# ML estimates (not calculations)

Compound & Symmetry & System & Method & Remark & Result \\
\hline
Ba$_{24}$H$_{20}$FeN$_{10}$Te$_{2}$ & P-1 & - & ML-r2SCAN+rVV10 & - & A$_{U}$ 0.4 \\
K$_{3}$(HF)$_{2}$(HCrO$_{4}$)(CrO$_{4}$) & C2 & - & ML-r²SCAN & - & elastic constant C$_{11}$ 40 GPa \\
HgCdTeS & R3m & - & ML-r2SCAN+rVV10 shifted to the HSE06 gap & - & predicted absorption threshold measured from the band-gap energy 0.10 eV \\
NaYbS2 & R-3m & at 300 K & ML-r²SCAN & - & heat-capacity-weighted mean anharmonic linewidth relative to frequency (%) 1.7 \\
Hf$_{5}$Cu$_{10}$W$_{3}$ & P6/mmm & - & ML-r²SCAN & - & A$_{U}$ 0.11 \\
FrMgYF6 & Imma & - & ML-r2SCAN shifted to the HSE06 gap & - & Abbe number V$_{d}$ 94 \\
MnZr3 & C2221 & - & ML-r²SCAN & - & maximum spin moment within an atomic sphere 3.6 μ_B \\
GdBi$_{2}$InO$_{6}$ & P2$_{1}$/c & - & ML-r2SCAN shifted to the HSE06 gap with spin–orbit coupling & - & predicted absorption threshold measured from the band-gap energy 0.13 eV \\
lanthanum vanadate & Cmcm & - & ML-r²SCAN & - & dE_g/dP 6 meV/GPa \\
amorphous tin-gallium-silicon (38 at.% Sn, 22 at.% Ga and 40 at.% Si) & - & - & ML-r2SCAN+rVV10 & a learned potential made the glass & mean bond distance 2.64 angstrom \\
Sr$_{12}$YGa$_{3}$ & P4/mmm & - & ML-r²SCAN & - & root mean square (RMS) electron velocity on the Fermi surface 2.5 ×10⁵ m/s \\
MgNi2Au6 & P42/mnm & - & ML-r²SCAN & - & ε$_{2}$^inter(5 eV) 5.3 \\